Machine-learning estimates, not calculations

estimated r2SCAN+rVV10 predicts that Li(110) on BiOCl(001) (matlockite structure) (remark: this method failed a lab check: a work of adhesion's change between two substrates) has a W_sep of 0.92 J/m2.
estimated r2SCAN+rVV10 gives tetragonal GeO2(100) on rhombohedral B6P(10-11) a W_sep of 3.21 J/m2.
estimated r2SCAN+rVV10 gives hexagonal Hf2S(10-10) on cubic ZrRh3(110) a W_sep of 3.82 J/m2.
estimated r2SCAN+rVV10 gives Fm-3m TiN(100) on R-3m LiPb(11-20) a W_sep of 0.94 J/m2.
estimated r2SCAN+rVV10 gives orthorhombic LaScO3(100) on orthorhombic BaTiO3(010) a W_sep of 2.74 J/m2.
estimated r2SCAN+rVV10 predicts that hexagonal Ta2AlC(0001) on hexagonal Ti2AlC(0001) has a W_sep of 5.67 J/m2.
estimated r2SCAN+rVV10 predicts that hexagonal YGa2(0001) on rhombohedral Al2O3(0001) (remark: this method failed a lab check: work of separation) has a W_sep of 2.08 J/m2.
estimated r2SCAN+rVV10 gives cubic HfN(100) on fcc Pt(111) a W_sep of 4.36 J/m2.